Ba₄Sn₃O₁₀ (I4/mmm, #139) by ML-r2SCAN meta-GGA → polaron binding energy E_pol (electron) 94 meV
SnHfVO₆ (Cmm2, #35) by ML-r2SCAN meta-GGA → bulk-to-shear modulus ratio 2.09